Output of a DFT surrogate for materials that may not exist (not simulated directly)

Calculations on a-Hf0.75B0.23Ta0.02O1.9 with ML-r²SCAN (remark: a learned potential made the glass) yield a static dielectric constant of 15.7. Calculations on a dilute Cu impurity in Ti (P6_3/mmc) with ML-r²SCAN yield a solution energy relative to the elemental solute of 0.38 eV. Calculations on a Ga0.5Al0.5Sb/Ga0.9375In0.0625Sb heterostructure on In0.125Ga0.875Sb(001) with ML-HSE06 with spin–orbit coupling (remark: this method failed a lab check) yield a VBO (Al0.5Ga0.5Sb relative to In0.0625Ga0.9375Sb) of -0.25 eV. With ML-r2SCAN+rVV10, we obtain for a-Zr0.66Si0.19Ti0.15Ox (remark: a learned potential made the glass) a density ρ of 4.66 g/cm3. With ML-r2SCAN+rVV10 with HSE06 band edges, we obtain for the 1L-ZrS3/Ga(010) interface (remark: this method failed a lab check) an n-type Schottky barrier height of 0.12 eV. With ML-RPBE, we obtain for the (101) surface of SnTa3Ni6 (Amm2) an energy of hydrogen adsorption with the revised Perdew–Burke–Ernzerhof (RPBE) functional of -0.70 eV. With ML-r²SCAN, we obtain for a-SiO2/(Ir,La)Ox/a-HfO2 (Ir:La = 75:25 in the interlayer) (remark: a learned potential made the glass; this method failed a lab check; the HfO2 is largely crystalline) a Vt shift of -0.484 V. Calculations on rhombohedral BaGeF6(10-10) with a tetragonal Mo2N(100) overlayer with ML-r2SCAN+rVV10 (remark: this method failed a lab check) yield a separation work of 0.64 J/m^2. Calculations on GaN(000-1) with a CoSi2 overlayer with ML-r2SCAN with HSE06 band edges (remark: this method failed a lab check) yield an n-type Schottky barrier height of 0.04 eV. With ML-HSE, we obtain for the (11-20) surface of WNi3O6 (R-3) (from the bulk band edges) an IP of 7.06 eV. With ML-r2SCAN with HSE06 band edges, we obtain for Mn on the Sn site in SrSi5SnO13 (P422) (in the growth environment that most promotes this defect) (remark: further charges may be stable) an E_form (EF at midgap) of 0.60 eV. Calculations on hexagonal InN(10-10) with an orthorhombic PtF4(010) overlayer with ML-r2SCAN+rVV10 (remark: this method failed a lab check) yield a separation work of 1.77 J/m^2. With ML-r2SCANh, we obtain for Ti2PbCdO6 (I4mm) a static dielectric constant of 58.2. Calculations on a-Si0.73La0.18Y0.09O1.86 with ML-r²SCAN (remark: a learned potential made the glass) yield a ΔEf of -3.14 eV/atom. Calculations on AgBO2 (C2/c) with ML-r2SCAN+rVV10 yield a conduction-band effective mass of 0.73 m₀. Calculations on a neutral Ni vacancy in La6Ni3Au (R3) (Ni-rich) with ML-r²SCAN yield a defect formation energy of 0.62 eV. Calculations on Be3Cs2S4 (Ibam) with ML-r²SCAN yield a heat of formation of -1.31 eV/atom. Calculations on Bi3Sn2Sc (Pbam) with ML-r2SCAN+rVV10 yield a compression modulus of 45.4 GPa. With ML-r²SCAN, we obtain for iodine in nickel at 450 K a Gibbs free energy of grain boundary segregation of -1.35 eV. With ML-r²SCAN, we obtain for the neutral O vacancy in EuB2O4 (Pccn) (O-rich regime) a defect formation energy of 5.96 eV. Calculations on the (001) surface of Cs2AgVS4 (P2/m) (from the bulk band edges) with ML-r2SCAN+rVV10 yield an IP of 3.81 eV. With an ML model of the study of adsorption in HSE06 (starting from r2SCAN's structures), we obtain for the (112) surface of AlInSb2 (P-4m2) an energy of adsorption of CH3 from the Heyd–Scuseria–Ernzerhof (HSE06) functional of 0.88 eV. Calculations on Ti5YLi3N7 (Immm) with ML-HSE yield an estimated band gap of 0.00 eV. Calculations on the (001) surface of Zr6Si (P4/nbm) with ML-r²SCAN yield a work function Φ of 3.91 eV.